# Neural-network predictions for possibly hypothetical materials

According to ML-r2SCAN+rVV10, a trigonal CaMg₂N₂(101̄2) slab (P3̄m1, no. 164) has a surface energy of 1.33 J/m².
According to ML-r²SCAN, a monoclinic Hf₄P₂O(001) slab (C2/m, no. 12) has a surface energy of 1.51 J/m².
At the ML-r²SCAN level, trigonal BaY₂Fe₆As₂ (P3̄m1, no. 164) shows a bulk modulus of 73 GPa.
According to ML-r2SCAN, without spin-orbit coupling, over all directions, rhombohedral BaCaMgTe₃ (R3m, no. 160) has an electron effective mass of 0.44 electron masses.
At the ML-HSE06 with spin–orbit coupling level, In₀.₅Ga₀.₅As₀.₉₃₇₅Sb₀.₀₆₂₅/In₀.₀₆₂₅Al₀.₆₂₅Ga₀.₃₁₂₅As₀.₆₈₇₅Sb₀.₃₁₂₅ on AlAs₀.₅₆₂₅Sb₀.₄₃₇₅(001) (remark: this method failed a lab check) shows an electron barrier from the first layer into the second of 0.90 eV.
At the ML-r2SCAN with HSE06 band edges level, hydrogen in an interstitial position in monoclinic CaPTe₃ (P2₁/c, no. 14) (remark: further charges may be stable) shows a transition level above valence band (0/-1) of 1.03 eV.
At the ML-HSE06 level, amorphous Si₀.₆Al₀.₄O₁.₂₄₃N₀.₃₇₁ (remark: a learned potential made the glass) shows a predicted gap with tail states of 4.71 eV.
According to ML-r2SCAN+rVV10 with HSE06 band edges, the NaF(100) (Fm3̄m)/Ag₂GeS₃(100) (Cmc2₁) heterojunction has a valence offset (film less substrate) of -2.83 eV.
According to ML-r2SCAN+rVV10 with HSE06 band edges, the MgSiN₂(100)–Ag(001) interface has an electron barrier of 3.41 eV.
At the ML-r²SCAN level, Tb2Ni3B6 (Cmmm) shows a plasma frequency of 3.29 eV.
At the ML-r²SCAN level, monoclinic Sr₂₁La₃Zn₄In₇Sn (P2₁/m, no. 11) shows a shear modulus of 14.6 GPa.
According to ML-HSE06, trigonal BaMg₂BiSb (P3m1, no. 156) has an electronic permittivity of 9.5.
At the ML model of the study of adsorption in HSE06+D4 (starting from r2SCAN's structures) level, a tetragonal Tl₂Mo₄O₉(001) slab (I4̄2d, no. 122) shows an adsorption energy of OH by HSE06+D4 of 0.71 eV.
According to an ML model of a dielectric-dependent hybrid with spin–orbit coupling, β-Al0.5In0.25Ga1.25O3/β-Al1.25Ga0.75O3 on β-AlIn0.5Ga0.5O3(001) (remark: this method failed a lab check) has a hole barrier from the first layer into the second of 0.25 eV.
According to ML-RPBE, a hexagonal Zr₃V(112̄0) slab (P6̄m2, no. 187) has an adsorption energy of Cl by RPBE of -2.63 eV.
According to ML-HSE06, rhombohedral NiCr₃(OH)₆Br₂ (R3̄m, no. 166) has a predicted band gap of 3.58 eV.